compound, space group, functional, static permittivity
Mg2CoSn2F10, "P4/nmm, tetragonal", ML-r2SCAN and HSE06, 14.8
CsAl3SnSb2, "P21, monoclinic", ML-r2SCANh, 14.4
ordered Ag3Te2.5S7.5Au, "Cc, monoclinic", ML-r2SCAN and r2SCAN+rVV10, 13.9
ordered K0.5Na0.5PaO3, "P-1, triclinic", ML-r2SCAN, 14.7
ThNF, R-3m, ML-r2SCAN, 18.9
MgGa3GeN5, "C2221, orthorhombic", ML-r2SCAN, 9.4
ordered Sn0.9375Si0.0625O2, "P1, triclinic", ML-r2SCAN, 12.6
BMo8O16, "P-1, triclinic", ML-r2SCAN+U and HSE06, 15.0
YLiTe2, "P-421m, tetragonal", ML-r2SCAN, 16.9
CdAlAsTe, "P21/c, monoclinic", ML-r2SCAN and r2SCAN+rVV10, 11.1
CdC5ONF5Cl2, "C2/c, monoclinic", ML-r2SCAN and r2SCAN+rVV10, 4.05
CoNb2O6, "P-31m, trigonal", ML-r2SCAN+U and HSE06, 31.4